Surrogate-model predictions

Compound & System & Functional & Remark & Transition level above valence band (0/-1) [eV] \\
\hline
monoclinic HfO2 & vacant Hf site next to a single Lu atom replacing Hf & ML-HSE06 & shallow levels aren't counted & 1.1 \\